Calculated results with some random noise added

Task: estimate the approximate DFT-HSE06 result for the B-vacancy pair (B<sub>Ga</sub>–v<sub>Ga</sub>) in hexagonal GaN (remark: B_Ga–v_Ga can rearrange into a lower defect).
Answer: (-2/-3) triple acceptor level above the valence band 2.47 eV

Q: What does approximate DFT-HSE06 give for the C-Ca pair (C<sub>O</sub>–Ca<sub>Al</sub>) in α-Al<sub>2</sub>O<sub>3</sub>?
A: The (+1/-1) transition level above the valence band is 4.2 eV.

Task: estimate the approximate DFT-HSE06 result for an O atom occupying a P lattice site (O<sub>P</sub>) in cubic GaP.
Answer: (0/-1) acceptor level above the valence band 1.11 eV

Q: What does approximate DFT-HSE06 give for W on Hf's site next to interstitial O in monoclinic HfO2 (P21/c)?
A: The binding energy for neutral pair from neutral constituents (energy cost of separating the pair) is 2.4 eV.

Q: What does approximate DFT-HSE06 give for the Sr-vacancy pair (Sr<sub>La</sub>–v<sub>La</sub>) in A-type La<sub>2</sub>O<sub>3</sub> (remark: the host may rearrange around Sr_La–v_La(0); the host may rearrange around Sr_La–v_La(-2))?
A: The (0/-2) transition level above the valence band is 1.69 eV.

Task: estimate the approximate DFT-HSE06 result for S<sub>i</sub> migration in zinc-blende ZnSe (net charge 0).
Answer: migration barrier in all three dimensions 0.11 eV

Q: What does approximate DFT-r2SCAN give for Ni<sub>i</sub> migration in 3C-SiC (net charge 0)?
A: The migration barrier in all three dimensions is 2.38 eV.

Q: What does approximate DFT-HSE06 give for C on O's site next to Cl on O's site in β-Ga2O3 (C2/m)?
A: The (+1/-1) transition level above the valence band is 3.14 eV.

Task: estimate the approximate DFT-HSE06 result for the Al-vacancy pair (Al<sub>Sn</sub>–v<sub>O</sub>) in rutile SnO<sub>2</sub>.
Answer: binding energy for neutral pair from neutral constituents (energy cost of separating the pair) 2.7 eV

Q: What does approximate DFT-HSE06 give for the Li-vacancy pair (Li<sub>Zn</sub>–v<sub>Ga</sub>) in monoclinic ZnGaInO<sub>4</sub> (P2/m, no. 10) (alloy in an ordered configuration) (remark: Li_Zn–v_Ga(-4) can rearrange into a lower defect; Li_Zn–v_Ga(-4) may not be converged; Li_Zn–v_Ga can rearrange into a lower defect; v_Ga can rearrange into a lower defect)?
A: The binding energy for Fermi level at the conduction band minimum (energy cost of separating the pair) is -1.12 eV.

Q: What does approximate DFT-HSE06 give for the O-Zr pair (O<sub>N</sub>–Zr<sub>Al</sub>) in 2H-AlN?
A: The binding energy for Fermi level at the conduction band minimum (energy cost of separating the pair) is 1.63 eV.

Q: What does approximate DFT-HSE06 give for Sc on Zr's site next to interstitial F in monoclinic ZrO2 (P21/c) (remark: Sc_Zr–F_i(0) can rearrange into a lower defect; the host may rearrange around Sc_Zr–F_i(0); Sc_Zr–F_i can rearrange into a lower defect; the host may rearrange around F_i(0); F_i can rearrange into a lower defect)?
A: The binding energy for (Sc<sub>Zr</sub>-F<sub>i</sub>)<sup>×</sup> formed from Sc<sub>Zr</sub><sup>×</sup> + F<sub>i</sub><sup>×</sup> (energy cost of separating the pair) is 0.83 eV.

Q: What does approximate DFT-r2SCAN give for Be<sub>i</sub> migration in zinc-blende InP (doubly positive)?
A: The migration barrier in all three dimensions is 1.07 eV.

Q: What does approximate DFT-HSE06 give for the P-vacancy pair (P<sub>Te</sub>–v<sub>Cd</sub>) in cubic CdTe (remark: the host may rearrange around P_Te–v_Cd(-1); P_Te–v_Cd can rearrange into a lower defect)?
A: The (-1/-2) double acceptor level above the valence band is 1.52 eV.

Q: What does approximate DFT-r2SCAN give for Zr<sub>i</sub> migration in rhombohedral TaLiO<sub>3</sub> (net charge +4) (remark: The r2SCAN search in the smaller supercell gave a path whose top lies 0.2 eV above this path's highest saddle in that same cell; In r2SCAN the search met a form with two or more host atoms on other elements' sites, 1.7 eV under the path's top)?
A: The migration barrier in all three dimensions is 4.21 eV.

Q: What does approximate DFT-HSE06 give for the C-Pt pair (C<sub>Si</sub>–Pt<sub>Si</sub>) in Si-I?
A: The binding energy for Fermi level in the middle of the gap (energy cost of separating the pair) is 0.76 eV.